Values estimated by a neural network for materials that may not exist.

Mg<sub>2</sub>OS (space group Pmmn, no. 59), Mg monovacancy (V<sub>Mg</sub>), in the growth that favours it most | ML-r2SCAN with HSE06 band edges (remark: further charges may be stable) | defect formation energy at mid-gap 0.48 eV
amorphous C43H35Mg13B9 at 2.228 g/cm³ | ML-r²SCAN (remark: a learned potential made the glass) | low-frequency dielectric constant 9.1
Os (space group P6<sub>3</sub>/mmc, no. 194), dilute-limit Si incorporation | ML-r²SCAN | heat of solution ΔH<sub>sol</sub> from the pure element 0.66 eV
Fm-3m PrH2(111) on Fm-3m MgS(100) | ML-r2SCAN+rVV10 with HSE06 band edges (remark: this method failed a lab check; 4f levels left out) | n-SBH 0.71 eV
monolayer BiOBr on Al(111) | ML-r2SCAN+rVV10 with HSE06 band edges (remark: this method failed a lab check) | n-SBH -0.36 eV
LaPd/SiO<sub>2</sub> interface | ML-r²SCAN (remark: a learned potential made the glass) | ideal work of separation with unrelaxed surfaces 2.10 J m⁻²
amorphous 64.5SiO<sub>2</sub>·28TiO<sub>2</sub>·7.5Y<sub>2</sub>O<sub>3</sub> | an ML model of a learned potential | ρ 2.97 g/cm³
Hg<sub>0.1875</sub>Zn<sub>0.8125</sub>S<sub>0.375</sub>Te<sub>0.625</sub>/InPSb (Sb content 25%) interface on In<sub>0.8125</sub>Al<sub>0.1875</sub>P(001) | ML-HSE06 + SOC (remark: this method failed a lab check) | barrier height for holes going from Hg<sub>0.1875</sub>Zn<sub>0.8125</sub>S<sub>0.375</sub>Te<sub>0.625</sub> to InP<sub>0.75</sub>Sb<sub>0.25</sub> -0.34 eV